Q: What does ML-RPBE give for the Y2Er3Au(111) surface in Pmm2?
A: The DFT-RPBE adsorption energy E_ads of S is -3.7 eV.

Q: What does ML-BEEF-vdW, on RPBE's structures give for the (100) surface of Ca4ZrGe2O9 in Cmc21?
A: The adsorption energy ΔE_S calculated with the BEEF-vdW functional is -0.5 eV.

Task: estimate the ML-r²SCAN result for crystalline NbWC2 on amorphous Al2O3 (remark: a learned potential made the glass; this method failed a lab check).
Answer: metal gate effective work function 4.1 eV

Task: estimate the ML-HSE06 with spin–orbit coupling result for In0.875Ga0.125As/In0.5Al0.5As on GaSb(001) (remark: this method failed a lab check).
Answer: CBM of In0.5Al0.5As relative to In0.875Ga0.125As 0.6 eV